# Machine-learning estimates for possibly hypothetical materials (not first-principles results)

crystal; space group; system; method; remark; result
HfN₄TaTi₂; P6̄m2, No. 187; (101̄1) facet; ML-r2SCAN meta-GGA; -; work function φ 3.48 eV
Ba₂Cu₂O₅U; C2/m, No. 12; -; ML-r²SCAN and HSE06; -; optical dielectric constant 4.65
S₄Y₂Zn; Pnma, No. 62; Y-site Mg (MgY), at the chemical potential limit most favorable to the defect; ML-r²SCAN with HSE06 band edges; further charges may be stable; defect formation energy at mid-gap 0.19 eV
O₅Sr₂Y₂; C2/m, No. 12; -; ML-r2SCAN meta-GGA; -; direction-averaged phonon thermal conductivity of the isotopically pure crystal at 300 K from the Boltzmann transport equation with r2SCAN 7.0 W/m·K
melt-quenched amorphous Si–Ta–O–N (27.3 at.% Si, 6.4 at.% Ta, 57.7 at.% O and 8.6 at.% N); -; -; ML-r²SCAN+rVV10; a learned potential made the glass; volumetric mass density 3.49 g/cm³
CN₄Sc₅; I4/m, No. 87; (210) facet; ML-r2SCAN meta-GGA; -; work function φ 4.00 eV
Fm3̄m Co₂FeSi(111)/R3̄m RbHoSe₂(0001); -; -; ML-r²SCAN+rVV10; this method failed a lab check; interfacial work of separation 0.38 J m⁻²
(Gd,Mg)O_x-inserted amorphous SiO₂/HfO₂ (inserted cations: 75% Gd, 25% Mg); -; -; ML-r2SCAN meta-GGA; "a learned potential made the glass; this method failed a lab check; the HfO2 is largely crystalline"; threshold voltage shift -0.439 V